the RuAl (110)–ZrNCl monolayer interface was studied in ML-r2SCAN+rVV10 with HSE06 band edges (remark: this method failed a lab check), where its n-type Schottky barrier equals 0.16 eV.